Approximate values: calculated results with some random noise added.

Estimated transition level above valence band (-2/-3) for a vacant B site (Va$_{\mathrm{B}}$) in hexagonal BN (remark: v_B(-3) may not be converged; v_B can rearrange into a lower defect) (approximate r2SCAN): about 4.35 eV.
In approximate PBE0, the transition level above valence band (0/-1) associated with Mg on the In site (Mg$_{\mathrm{In}}$) in bixbyite In$_2$O$_3$ (Ia$\bar{3}$) is 1.29 eV.
System: a defect pair of Si on the Zr site and Sc on the Zr site (Si$_{\mathrm{Zr}}$–Sc$_{\mathrm{Zr}}$) in monoclinic ZrO$_2$ (remark: some electrons of Sc_Zr–Si_Zr(-2) may be the host's own; some electrons of Sc_Zr–Si_Zr(-3) may be the host's own); functional: approximate HSE06; transition level above valence band (-2/-3): 5.06 eV.
System: As on N's site next to Mg on Ga's site in wurtzite GaN (P63mc) (remark: As_N–Mg_Ga(+3) has rearranged away from the named sites; As_N–Mg_Ga can rearrange into a lower defect); functional: approximate HSE06; transition level above valence band (+3/0): about 0.45 eV.
The transition level above valence band (-1/-2) obtained with approximate PBE0 for a vacancy of N next to a vacancy of Si in Si2N2O (Cmc21) (remark: v_N–v_Si(-1) can rearrange into a lower defect; v_N–v_Si(-2) can rearrange into a lower defect; v_N–v_Si can rearrange into a lower defect) is about 3.8 eV.
Approximate PBE0 puts the transition level above valence band (0/-2) for Zr on Hf's site next to interstitial O in monoclinic HfO2 (P21/c) at 2.73 eV.
Here the transition level above valence band (+2/+1) for a defect pair of N on the O site and Mo on the In site (N$_{\mathrm{O}}$–Mo$_{\mathrm{In}}$) in bixbyite In$_2$O$_3$ is given by approximate r2SCAN as 2.16 eV.
Approximate PBE0 transition level above valence band (+1/0) for Si on La's site next to Sr on La's site in hexagonal La2O3 (P-3m1): 1.45 eV.
